Calculated results with some random noise added

beta-silicon carbide, pair made of a missing silicon atom and a substitutional aluminum impurity at the silicon site by approximate HSE06 (remark: Al_Si–v_Si(0) can rearrange into a lower defect; Al_Si–v_Si can rearrange into a lower defect; Al_Si(0) may not be converged; v_Si can rearrange into a lower defect) -> binding energy (positive if they attract) (Al_Si(0) + v_Si(0) → Al_Si–v_Si(0)) 0.19 eV